Estimates for ideal, clean interfaces

| Formula | Method | Ideal work of separation (W_sep) [J/m^2] |
|---|---|---|
| P63/mmc InSe(0001) on C2/c ZnSiO3(100) | surrogate r²SCAN+rVV10 | 0.45 |
| I4/mmm KAgO(110) on P-6m2 InSe(0001) | surrogate r²SCAN+rVV10 | 0.3 |